Task: estimate the ML-r2SCAN+rVV10 result for PtSi(101) on top of V3B4(001), fit 2.
Answer: V_CPD 1.02 eV

Task: estimate the ML-r2SCAN result for Au4CoIr3Zr8 (No. 38).
Answer: Pugh's ratio B/G 3.13

Task: estimate the ML-r2SCAN+rVV10 result for melt-quenched amorphous Ge41Sb24Se35 (remark: a learned potential made the glass).
Answer: mean coordination number 3.1

Q: What does ML-r2SCAN give for GaIrLa (No. 189)?
A: The density of states at the Fermi level with spin-orbit coupling is 0.70 per eV per atom.

Q: What does ML-r2SCAN give for Sc4ZrN5 (Immm)?
A: The optical reflectivity R at 633 nm is 7.2 %.

Q: What does ML-r2SCAN give for the (10-11) CrGa3Hf2 surface (No. 194)?
A: The direction-averaged surface stress (tensile positive) is 1.71 N/m.

Q: What does ML-r2SCAN give for Ba2Hf2MgInAu4 (Cmm2)?
A: The imaginary dielectric function ε2 (interband only) at 1 eV is 29.2.

Q: What does ML-r2SCAN give for Al2Sc2Ta (No. 139)?
A: The width of the hyperbolic frequency range is 0.000 eV.